Approximate values from a learned model for known or invented materials (not simulated directly)

When monolayer WSSe (Se side down) on Cu(111) is calculated with ML-r²SCAN+rVV10, the unrelaxed work of separation is 0.73 J/m². We ran ML-r²SCAN+rVV10 on ML WSSe (Se side down) contacted by Tl(0001) and found that its unrelaxed work of separation is 0.41 J/m². We ran ML-r²SCAN+rVV10 on monolayer PdSe2 on Co(10-10) and found that its unrelaxed work of separation is 3.57 J/m². When ML TiS₃ contacted by Zn(0001) is calculated with ML-r²SCAN+rVV10, the unrelaxed work of separation is 0.50 J/m². When ML ZrNCl contacted by Ir(110) is calculated with ML-r²SCAN+rVV10, the unrelaxed work of separation is 0.64 J/m². When ML SnO contacted by TiS₂ is calculated with ML-r²SCAN+rVV10, the unrelaxed work of separation is 0.25 J/m². We ran ML-r²SCAN+rVV10 on ML MoSSe (Se side down) contacted by TiN(110) and found that its unrelaxed work of separation is 1.11 J/m². We ran ML-r²SCAN+rVV10 on ML SnS contacted by W(110) and found that its unrelaxed work of separation is 3.77 J/m². We ran ML-r²SCAN+rVV10 on ML phosphorene contacted by HfN(100) and found that its unrelaxed work of separation is 1.82 J/m². When ML GaTe contacted by Rh(100) is calculated with ML-r²SCAN+rVV10, the unrelaxed work of separation is 1.64 J/m². We ran ML-r²SCAN+rVV10 on ML MoSe₂ contacted by 1T-TaSe₂ and found that its unrelaxed work of separation is 0.30 J/m². We ran ML-r²SCAN+rVV10 on ML InSe contacted by NiSi₂(110) and found that its unrelaxed work of separation is 0.33 J/m². We ran ML-r²SCAN+rVV10 on ML h-BN contacted by ZrSiTe and found that its unrelaxed work of separation is 0.25 J/m². When ML phosphorene contacted by Al(111) is calculated with ML-r²SCAN+rVV10, the unrelaxed work of separation is 0.70 J/m². When ML MoS₂ contacted by Ru(101̄1) is calculated with ML-r²SCAN+rVV10, the unrelaxed work of separation is 1.86 J/m². When ML MoTe₂ contacted by RuAl(110) is calculated with ML-r²SCAN+rVV10, the unrelaxed work of separation is 1.53 J/m². When monolayer HfSe2 on Ta(110) is calculated with ML-r²SCAN+rVV10, the unrelaxed work of separation is 1.86 J/m². We ran ML-r²SCAN+rVV10 on ML arsenene contacted by Cu(100) and found that its unrelaxed work of separation is 1.23 J/m². When monolayer MoS2 on NiSi2(110) is calculated with ML-r²SCAN+rVV10, the unrelaxed work of separation is 0.37 J/m². When ML MoSSe (Se side down) contacted by VN(100) is calculated with ML-r²SCAN+rVV10, the unrelaxed work of separation is 0.57 J/m². We ran ML-r²SCAN+rVV10 on monolayer GeSe on AuIn2(111) and found that its unrelaxed work of separation is 0.65 J/m². When monolayer PdSe2 on TaS2 is calculated with ML-r²SCAN+rVV10, the unrelaxed work of separation is 0.31 J/m². We ran ML-r²SCAN+rVV10 on ML WSe₂ contacted by Y(0001) and found that its unrelaxed work of separation is 1.82 J/m². We ran ML-r²SCAN+rVV10 on monolayer SnSe2 on Ru(10-10) and found that its unrelaxed work of separation is 6.08 J/m². We ran ML-r²SCAN+rVV10 on ML ZrS₂ contacted by TiSe₂ and found that its unrelaxed work of separation is 0.26 J/m². When ML SnSe contacted by Pd(110) is calculated with ML-r²SCAN+rVV10, the unrelaxed work of separation is 3.11 J/m². We ran ML-r²SCAN+rVV10 on ML PbI₂ contacted by Ir(110) and found that its unrelaxed work of separation is 1.34 J/m². We ran ML-r²SCAN+rVV10 on ML ZrS₂ contacted by NiAl(110) and found that its unrelaxed work of separation is 0.89 J/m². When monolayer PtS2 on Ag(110) is calculated with ML-r²SCAN+rVV10, the unrelaxed work of separation is 0.93 J/m². When ML WSSe (Se side down) contacted by Sb(011̄2) is calculated with ML-r²SCAN+rVV10, the unrelaxed work of separation is 0.35 J/m². We ran ML-r²SCAN+rVV10 on ML MoSi₂N₄ contacted by TaC(100) and found that its unrelaxed work of separation is 0.48 J/m². When monolayer GaTe on ZrC(100) is calculated with ML-r²SCAN+rVV10, the unrelaxed work of separation is 0.44 J/m².